Estimated by a model fitted to DFT

## InGaZnO₄ (IGZO) in P2/m, #10, Mg_Zn–Sc_Zn complex, ordered alloy
surrogate DFT-HSE06 results
Eb for (Mg_Zn-Sc_Zn)⁺¹ from Mg_Zn⁰ + Sc_Zn⁺¹ (positive if bound): 0.05 eV

## zinc-blende GaSb in F-43m, Zr on Ga's site next to interstitial vanadium (V, which isn't a vacancy)
surrogate DFT-HSE06 results
Eb for (Zr_Ga-vanadiumᵢ)⁰ from Zr_Ga⁺¹ + vanadiumᵢ⁰ + e⁻ (positive if bound): 0.36 eV